Surrogate-model predictions

estimated r2SCAN meta-GGA run on O2 Ti1 [P4₂/mnm], diffusion of interstitial Co, rutile, q=+1 finished: migration barrier = 0.74 eV
ML-predicted r2SCAN meta-GGA run on Cd1 Te1 [F4̄3m], diffusion of interstitial Mn, zinc-blende, q=+2 finished: migration barrier = 0.66 eV
ML-HSE06 hybrid DFT run on Ga2 O3 [C2/m], diffusion of interstitial Nb, β-phase, q=+3 finished: migration barrier = 1.38 eV
surrogate r2SCAN meta-GGA run on Mg1 O1 [Fm3̄m], diffusion of interstitial Fe, rock-salt, q=+1 finished: migration barrier = 0.35 eV